ML estimates for materials that may not exist

Calculations on Rb2Ra3SrTi2O9 (I4mm) with ML-r2SCAN+rVV10 yield a conduction-band effective mass of 0.84 m₀.
With ML-r²SCAN, we obtain for fergusonite-type NdTaO4 a conduction-band effective mass of 1.35 m₀.
With ML-r²SCAN, we obtain for Ca2Cl2Te (I4/mmm) a conduction-band effective mass of 0.82 m₀.
Calculations on Rb6Li6Cr3Cu6S16 (Cmc2_1) with ML-HSE06 with spin-orbit coupling where it matters, over all directions yield a conduction-band effective mass of 4.8 m₀.
With ML-r2SCAN+rVV10, we obtain for RbAsCl6 (F-43m) a conduction-band effective mass of 0.50 m₀.
Calculations on AuSbS3 (P21/c) with ML-r2SCAN+rVV10 yield a conduction-band effective mass of 0.61 m₀.
Calculations on Fr3Rh2IrSe6 (C2/m) with ML-r²SCAN yield a conduction-band effective mass of 0.56 m₀.
With ML-r2SCAN+rVV10, we obtain for NaBi3S5 (C2/c) a conduction-band effective mass of 0.34 m₀.